Values estimated by a neural network for materials that may not exist (not first-principles results)

When BiCr3Fe4O12 in Im-3 is calculated with ML-HSE06, the optical dielectric constant is 6.56. When C18H20N2O14S2 in P-1 is calculated with ML-r2SCAN+rVV10, the hole effective mass is 9.3 m_e. When OsBeSi in I4mm is calculated with ML-r2SCAN+rVV10, the isotopically pure average lattice thermal conductivity at 300 K (r2SCAN, BTE) is 35 W m⁻¹ K⁻¹. We ran ML-r2SCAN+rVV10 on CsBiTeSe in P21/c and found that its heat of formation is -0.81 eV per atom. We ran an ML model of a learned potential on Si$_{31.4}$Sc$_{2.4}$O$_{66.3}$ glass and found that its mass density ρ$_m$ is 2.24 g/cm^3. When a-Y$_{0.9}$Ge$_{0.1}$O$_{1.55}$ on a 4H-SiC substrate is calculated with ML-r2SCAN with hybrid band edges (remark: a learned potential made the glass; this method failed a lab check), the conduction band offset of the insulator with respect to the semiconductor is 0.04 eV. When BaAl$_2$O$_4$ in P1 is calculated with ML-DD-RSH-CAM with r2SCAN's spin-orbit coupling, the predicted electronic band gap is 7.61 eV. We ran ML-r²SCAN on the (Be_Ir + Ir_Be) defect complex in Ir$_4$BeGa$_3$ in P4/mmm (charge: 0) and found that its energy cost of swapping two nearby atoms is 1.69 eV. We ran ML-r2SCAN with HSE06 band edges on In on Sb's site in In3Al8SbP12 in Fmmm (remark: further charges may be stable) and found that its transition level ε(0/1+) measured from the VBM is 0.33 eV. When Ra$_2$HgAlPO$_3$ in P4/nmm is calculated with ML-r²SCAN, the heat of formation is -2.19 eV per atom. When PdY on amorphous SiO2 is calculated with ML-r²SCAN (remark: a learned potential made the glass; this method failed a lab check), the effective workfunction Φ$_{eff}$ is 3.25 eV. When BeZr2N3 in I4/mmm is calculated with ML-PBEsol, the incompressibility is 246 GPa.